| Crystal | Space group | Functional | Bulk modulus [GPa] |
|---|---|---|---|
| La5Sn3Sb | #51 | ML-r²SCAN | 49.6 |